| compound | symmetry | system | method | result |
|---|---|---|---|---|
| hexagonal Ba2S | P6_3/mmc | - | ML-r2SCAN+rVV10 | spectral width of the hyperbolic regime 0.000 eV |
| orthorhombic C5H2AgN5 | Pna2_1 | temperature: 300 K | ML-r²SCAN | lattice thermal conductivity κl in the c direction 1.17 W/m·K |
| orthorhombic La2Co4SnSbN2 | Fddd | - | ML-r²SCAN | transverse speed of sound 2.58 km/s |
| tetragonal Ni4Sn11WTe16 | I4/mmm | - | ML-r2SCAN+rVV10 | Young's modulus E 76 GPa |